Surrogate-model predictions

## Fm-3m Cu(111) covered by P6/mmm BaAg5(11-21)
surrogate r2SCAN+rVV10 results
interface separation energy: 2.14 J m⁻²

## R-3m PtCoO2(0001) covered by P6_3/mcm Nb5N6(10-10)
surrogate r2SCAN+rVV10 results
interface separation energy: 5.54 J m⁻²